Estimated by a model fitted to DFT

With estimated r²SCAN+rVV10, we obtain for a rhombohedral Ge₄As₂Te₇(0001)/tetragonal BaMoO₄(112) stack a work of separation of 0.4 J/m².
Calculations on I4/mcm Nb5Ge3(110) on Pm-3m MgPd(110) with estimated r²SCAN+rVV10 yield a work of separation of 2.8 J/m².